Estimates, from a fitted model

# ML-estimated transverse sound velocity [mm/μs]; ML-estimated heat of formation [eV per atom]; ML-estimated volume per atom [Å³]
potassium erbium silver selenide (KEr2Ag3Se5): 1.87, -1.23, 24.8
aluminum molybdenum carbide (AlMo2C): 3.95, -0.23, 12.98
rhenium fluoride (ReF4): 1.79, -2.12, 13.35
Ni4Sb9.62Sn2.38: 2.31, -0.21, 22.7
rhombohedral hafnium aluminum carbide (Hf2Al4C5) (R3m): 4.62, -0.60, 11.73
lanthanum silver selenide (LaAgSe2): 1.91, -1.49, 25.7
molybdenum tungsten carbide (Mo1.8W0.2C): 3.81, -0.13, 12.23
Ga2(FeSi)3: 3.96, -0.31, 12.76